Predictions of a model fitted to DFT for materials that may not exist (not simulated directly)

We ran ML-r2SCAN+rVV10 with HSE06 band edges on the Na (110)/NdCuS2 (001) interface (remark: this method failed a lab check; 4f levels left out) and found that its φBn is 0.29 eV.
We ran ML-r2SCAN+rVV10 on glassy In0.45Ge0.3Ga0.14Zn0.11O1.595 (remark: a learned potential made the glass) and found that its mass per unit volume is 5.81 g cm⁻³.
When Nb7VSbRh (space group P-6m2) is calculated with ML-DFT-r2SCAN, the unscreened plasma frequency is 2.69 eV.
When YTe on top of O-terminated diamond (110) is calculated with ML-DFT-r2SCAN, the energy per unit interface area is -3.23 J m-2.
When the (3-2-12) facet of Nb-Mo-Al-Sn compound Nb3Mo3AlSn (space group R3) is calculated with ML-r2SCAN+rVV10, the surface energy γ is 2.77 J m-2.
We ran ML-r2SCAN+rVV10 on Li3GeTeSe2 (space group P21/c) and found that its bulk modulus B is 25.3 GPa.
When the In0.0625Ga0.9375As0.8125P0.1875–Al0.25Ga0.75As0.8125Sb0.1875 heterointerface, strained to GaAs (001) is calculated with ML-HSE06 + spin-orbit coupling (remark: this method failed a lab check), the valence band discontinuity ΔEv (positive if higher in In0.0625Ga0.9375As0.8125P0.1875) is -0.23 eV.
We ran ML-DFT-HSE06 on cesium gadolinium mercury oxide (CsGdHgO3) (space group Cmcm) and found that its electronic dielectric constant is 3.59.
When the (10-10) facet of hafnium rhodium oxide (HfRhO2) (space group R32) is calculated with an ML model of the study of adsorption in HSE06+D4 (starting from r2SCAN+rVV10's structures), the S* adsorption energy ΔE_ads (hybrid DFT, HSE06+D4) is -1.48 eV.
We ran ML-HSE06 + spin-orbit coupling on the AlSb0.625P0.375–InSb heterointerface, strained to InAs (110) (remark: this method failed a lab check) and found that its valence band discontinuity ΔEv (positive if higher in AlP0.375Sb0.625) is -0.93 eV.
We ran ML-DFT-r2SCAN on the (001) facet of strontium indium gallium oxide (Sr2InGaO5) (space group Imma) (from the bulk band edges) and found that its ionization potential (IP) is 5.22 eV.
We ran ML-r2SCAN+U+rVV10 and HSE06 on IH4V3O7 (space group P-1) and found that its electronic dielectric constant is 4.04.
We ran ML-r2SCAN+rVV10 with HSE06 band edges on 1L-HfS2/Sc (0001) (remark: this method failed a lab check) and found that its φBn is 0.34 eV.
We ran ML-r2SCAN with HSE06 band edges on Ba substituting for K in K2TeO3 (space group P-3) (growth conditions most conducive to defect formation) (remark: further charges may be stable) and found that its defect formation energy at mid-gap is 0.13 eV.
We ran ML-DFT-r2SCAN on glassy Mg0.57Y0.32Si0.11O1.27 (remark: a learned potential made the glass) and found that its estimated energy gap including band tails is 3.88 eV.
We ran ML-DFT-r2SCAN on zirconium titanium indium nitride (Zr2Ti8In5N12) (space group P-3m1) and found that its estimated E_gap is 0.00 eV.
When CaGaAsO (space group P63mc) is calculated with ML-DFT-r2SCAN, the modulus of rigidity (G) is 42.4 GPa.
We ran ML-DFT-r2SCAN on Au3Ge5Sb (space group P31m) and found that its formation energy is 0.10 eV/atom.
We ran ML-r2SCAN+rVV10 with HSE06 band edges on the MgCl2 (0001)/PtS (101) interface and found that its valence band discontinuity ΔEv (positive if higher in MgCl2) is -3.44 eV.
When the Ga0.5In0.5P–ZnSe heterointerface, strained to GaAs (110) is calculated with ML-HSE06 + spin-orbit coupling (remark: this method failed a lab check), the valence band discontinuity ΔEv (positive if higher in In0.5Ga0.5P) is 0.47 eV.
When InGeSi (space group P2/m) is calculated with ML-DFT-r2SCAN (remark: without LO-TO splitting), the highest Γ-point phonon frequency is 417 cm-1.
When glassy B33Co27Fe22Si18 is calculated with ML-DFT-r2SCAN (remark: a learned potential made the glass), the mass per unit volume is 6.63 g cm⁻³.
We ran ML-r2SCANh on calcium gallium silver oxide (Ca6Ga3Ag3O10) (space group Cmce) and found that its ε(0) is 14.6.
We ran ML-DFT-r2SCAN on the (331) facet of copper zinc oxide (Cu3ZnO4) (space group Fm-3m) and found that its meta-GGA (r2SCAN) adsorption energy for *H is -1.40 eV.
When the (40-1) KSi8As3 surface (space group C2/m) is calculated with ML-DFT-r2SCAN, the surface energy γ is 0.72 J m-2.
We ran ML-HSE06 on a learned potential's paths on F vacancy diffusion in cesium mercury fluoride (CsHgF3) (space group Pm-3m) (ion charge: -1, path: the easiest) and found that its diffusion energy barrier is 0.24 eV.
When monolayer α-In2Se3 (tetrahedral In down) on Cd(10-10) is calculated with ML-r2SCAN+rVV10, the unrelaxed work of adhesion is 0.32 J m-2.
When V5Si3 on top of InGaAs2 (001) is calculated with ML-DFT-r2SCAN, the energy per unit interface area is 1.29 J m-2.
We ran ML-DFT-r2SCAN on nickel gold fluoride (NiAuF) (space group P31c) and found that its estimated E_gap is 0.00 eV.
We ran ML-DFT-r2SCAN on potassium vanadium oxide (K3V5O14) (space group P21/c) and found that its ε(0) is 12.1.
When H in an interstitial position in FeGeSi30 (space group P1) is calculated with an ML model of the study of a defect (r2SCAN, against HSE06's band edges) (remark: further charges may be stable), the defect formation energy at mid-gap under the most favorable growth conditions is 1.11 eV.
When SrCN2 (space group I-42d) (300 K) is calculated with ML-DFT-r2SCAN, the monoisotopic lattice thermal conductivity is 3.4 W/(m K).